ML estimates for real and hypothetical materials.

[ML-r2SCAN+rVV10 with HSE06 band edges] P4/nmm Ta2Se(001) on I-42m Ag2ZnSnS4(001) (remark: this method failed a lab check): n-type SBH = 0.20 eV
[ML-r2SCAN+rVV10 with HSE06 band edges] film of holmium arsenide (100) on SiGe(110) (remark: this method failed a lab check; 4f levels left out): n-type SBH = 0.75 eV
[ML-r2SCAN+rVV10 with HSE06 band edges] film of Sb₂Te(0001) on lanthanum vanadate (001) (remark: this method failed a lab check): n-type SBH = 1.08 eV
[ML-r2SCAN+rVV10 with HSE06 band edges] film of ditantalum nitride (112̄1̄) on iridium trifluoride (101̄4), lattice match 2 (remark: this method failed a lab check): n-type SBH = 2.17 eV
[ML-r2SCAN+rVV10 with HSE06 band edges] Pnnm CrB4(101) on P-3m1 Rb2PtC2(10-10) (remark: this method failed a lab check): n-type SBH = 1.33 eV
[ML-r2SCAN+rVV10 with HSE06 band edges] film of vanadium aluminum carbide (0001) on cubic cadmium sulfide (110) (remark: this method failed a lab check): n-type SBH = -0.13 eV
[ML-r2SCAN+rVV10 with HSE06 band edges] film of Ag₃Sn(001) on silicon(111) (remark: this method failed a lab check): n-type SBH = 0.67 eV
[ML-r2SCAN+rVV10 with HSE06 band edges] film of nickel(111) on CaPdF₆(011̄2) (remark: this method failed a lab check): n-type SBH = 0.90 eV